Note: every value here is a machine-learned estimate of the named method's result; none was calculated or measured. Some random noise has been added.

In the ML-r²SCAN description of the interface between TiN(001) and TiSi2(001) (C49 type) containing a sheet density of 7.4e14 B atoms per cm² (remark: not checked against measurements), the work of adhesion (energy per area to part the interface into relaxed surfaces, leaving the impurity where the energy is lower) is 1.4 J/m2.
Going by ML-r²SCAN, the film-substrate work of separation (including relaxation, with the impurity remaining on the surface where it is more stable) for RuAl(110) in contact with α-MoB-type MoB(112) across an interface containing an amount of C equivalent to 1/4 ML (remark: not checked against measurements) should be 3.67 J/m2.
Estimated relaxed adhesion energy (work per area to split the interface, minimized over which surface keeps the impurity) for Ti-ended aluminium diboride-type TiB2(0001) coated with NiAl(110), with 4.6e14 atoms/cm² of F at the boundary (remark: this method has passed no lab check, and failed one on pairs that react) (ML-r2SCAN+rVV10): about 1.9 J/m2.
The value we adopt for the ML-r²SCAN separation energy per unit area (after relaxation, impurity kept on the side that minimizes the energy) of Bi(0001) on MoN-ended δ-MoN-type MoN(11-20) with B at 13.4 atoms per nm² where the two meet (remark: not checked against measurements) is 0.6 J/m2.
Result for V-ended A15-type V3Si(001) coated with Mg(0001), with 4.6e14 atoms/cm² of Mg at the boundary (remark: not checked against measurements), ML-r²SCAN level, relaxed interfacial work of separation: 1.6 J/m2.
If ML-r2SCAN+rVV10 is used for the Nb(110)/FeB-type HfSi(210) boundary decorated with 2.8e14 atoms/cm² of H (remark: this method has passed no lab check, and failed one on pairs that react), the resulting relaxed work of separation (cost per unit area of detaching the film, with the impurity on the more favourable face) is about 3.6 J/m2.
ML-r²SCAN puts the relaxed film-substrate work of separation for B-type pentoxide-type Nb2O5(111) coated with Bi(0001), with 2.0e14 H atoms per square centimetre at the boundary (remark: not checked against measurements) at about 0.16 J/m2.
Evaluating the interfacial work of separation for a layer of Cr(110) on a substrate of rock salt-type TaC(110) with N at a coverage of 0.86 ML sandwiched between them (remark: this method has passed no lab check, and failed one on pairs that react) with ML-r2SCAN+rVV10 gives about 3.0 J/m2.
What does ML-r²SCAN give for the relaxed separation work of a layer of Cr(110) on a substrate of B-ended aluminium diboride-type ScB2(11-21) with 9.5 atoms of Si per square nanometre sandwiched between them (remark: not checked against measurements)? 2.86 J/m2.
Turning to Mo(110) on anti-anatase-type Mo2N(001) with 10.2 atoms of F per square nanometre between them (remark: this method has passed no lab check, and failed one on pairs that react), the ML-r2SCAN+rVV10 relaxed adhesion energy (work per area to split the interface, minimized over which surface keeps the impurity) amounts to 1.6 J/m2.
